Estimates, from a fitted model

ML-estimated band gap [electronvolts]:
Cd0.75Ga0.42In1.68Ag0.2Te4 = 1.0
OsGa2.85B0.15 = 0.70
Cu2.037Ag0.063Zn1.04Ge0.53Ga0.43Se4 = 1.4
ordered Cd0.25Zn0.75Te (#216) = 2.0
Li2TmCuSe4 = 1.1
YbAgTe2 = 0.9
YSI = 3.7
Mn0.05Zn0.95SiO3 = 5.2